Estimates, from a fitted model

For each compound: ML-estimated formation enthalpy [eV/atom]; ML-estimated thermal conductivity λ [W m⁻¹ K⁻¹]; ML-estimated polycrystalline shear modulus [GPa]; ML-estimated Young's modulus [GPa]
CaSb2I6Cl2, -0.86, 0.418, 7.2, 18.1
CaNi2O3, -1.90, 7.5, 73, 187
Cu13Si4, -0.09, 69, 61, 169
AsAl2, -0.28, 28.4, 35.4, 88
P3Ir5, -0.49, 36.8, 95, 249
MgNa, 0.02, 62, 6.9, 16.2
CoK2O2, -1.44, 2.14, 13.8, 37.2
BaB4S7, -0.91, 1.99, 26.5, 66
InCl3, -1.40, 1.69, 7.8, 20.0
O2RbZn3, -1.18, 2.00, 25.9, 66
MoMgO3F2 (#11), -2.69, 2.46, 31.1, 81
Gd2SiSeO4, -3.29, 2.19, 54, 136
NdGeCl7, -1.73, 0.91, 8.9, 23.2
Co0.7Sr0.3O, -1.78, 3.84, 48.2, 126
Mo3Hf5, -0.14, 15.9, 45.3, 122
SrAl2H8 (#164), -0.25, 4.30, 20.9, 49.6
Eu2ClF3, -3.84, 2.15, 29.2, 75
La4O3, -2.63, 13.0, 33.4, 87
ReRb2KCl6, -1.72, 0.69, 6.5, 17.1
HfO, -2.80, 12.6, 132, 314
YCa4Sr2Sb5, -1.18, 1.28, 25.9, 63
ordered Al0.5Ga0.5S (#187), -1.17, 7.5, 19.9, 50.0
V2Sn5, -0.08, 2.17, 46.9, 117
NbI2, -0.59, 1.87, 12.2, 31.6